# Neural-network predictions for materials that may not exist

Within ML-r2SCAN+rVV10, La14H14F6N2O6S2 [P1, no. 1] is found to have a conduction-band effective mass of 2.3 m₀.
a (10-12)-oriented Hf2InFeP2 surface [P6/mmm, no. 191] was studied in an ML model of the study of adsorption in HSE06 (starting from r2SCAN's structures), where its DFT-HSE06 adsorption energy of atomic oxygen equals -1.9 eV.
orthorhombic Pd3B (001)/rhombohedral CaPdF6 (01-12) was studied in ML-r2SCAN+rVV10 (remark: this method failed a lab check), where its work of separation equals 1.9 J/m^2.
Within ML-r2SCAN+rVV10 with HSE06 band edges, P-3m1 PtS2(0001) on Fm-3m Li2Se(111), fit 4 is found to have an Ev(PtS2) - Ev(Li2Se) of -0.5 eV.
Within ML-r2SCAN+rVV10, a-InSiS (atomic ratio In:Si:S = 61:29:10) (remark: a learned potential made the glass) is found to have a mass per unit volume of 5.5 g/cc.
Ga2Cu4Ni4As7P7 [P4/nmm, no. 129] was studied in ML-DFT-PBEsol, where its predicted energy gap equals 0.0 eV.
BNbO2F [P4/mmm, no. 123] was studied in ML-DFT-r2SCAN, where its modulus of rigidity (G) equals 77 GPa.
Rh (111) in contact with diamond-type C (001) was studied in ML-r2SCAN+rVV10 with HSE06 band edges, where its electron injection barrier equals 4.5 eV.
Within ML-r2SCAN+rVV10, ThCdAsN [R-3m, no. 166] is found to have an incompressibility of 97 GPa.
Na2MgMnF6 [P21/c] was studied in ML-DFT-HSE06, where its ε_inf equals 2.0.
VP4/GaSb (001) was studied in ML-r2SCAN with HSE06 band edges (remark: this method failed a lab check), where its electron injection barrier equals 0.4 eV.
a-Mg29.8Ge10.9In3.1O56.2 was studied in ML-DFT-r2SCAN (remark: a learned potential made the glass), where its zero-frequency dielectric constant equals 10.
Within ML-r2SCAN with hybrid band edges, a-HfO1.22N0.52 deposited on GaAs (remark: a learned potential made the glass; this method failed a lab check) is found to have an Ec(Hf1O1.22N0.52) - Ec(GaAs) of 1.4 eV.
a (100)-oriented V2NiAs3 surface [C2/m, no. 12] was studied in ML-DFT-r2SCAN, where its E_vac − EF equals 4.9 eV.
Hf3O5 [Cmc21] was studied in ML-r2SCAN+U, where its mh equals 1.2 m₀.
Within ML-r2SCAN with HSE06 band edges, a vacant As site in Ga8SbAs7 [F-43m, no. 216] (remark: further charges may be stable) is found to have a (+1/0) CTL above the VBM of 0.7 eV.
a (02-21)-oriented Cs4PbMg3I12 surface [R-3m, no. 166] was studied in ML-r2SCAN+rVV10, where its surface energy γ equals 0.2 J/m^2.
A neutral vacant Cd site in CdV2O4 [I4_1/a, no. 88] (Cd-rich limit) was studied in ML-r2SCAN+U, where its E_form equals 2.3 eV.
The (100) surface of PbTm2S4 [Pnma] was studied in ML-RPBE, where its OH adsorption energy (RPBE) equals 0.6 eV.
Within ML-DFT-r2SCAN, amorphous SiO2/HfO2 with an oxide layer of 75% P and 25% Lu (remark: a learned potential made the glass; this method failed a lab check; the HfO2 is largely crystalline) is found to have a shift in threshold voltage of -0.38 V.
a-CaO deposited on 4H-SiC was studied in ML-r2SCAN with hybrid band edges (remark: a learned potential made the glass; this method failed a lab check), where its Ec(CaO) - Ec(4H-SiC) equals -0.6 eV.
C at the N position in wurtzite-derived Mg2PN3 was studied in ML-r2SCAN with HSE06 band edges (remark: further charges may be stable), where its acceptor ionization energy (0/-1) equals 1.6 eV.
Within ML-RPBE, a (001)-oriented InGa surface [P2_1/m, no. 11] is found to have an E_vac − EF of 3.8 eV.
Within ML-DFT-r2SCAN, a-Ta11.5Si11.5Ti6.1Y2.9O68.1 (remark: a learned potential made the glass) is found to have a predicted Eg including tail states of 3.4 eV.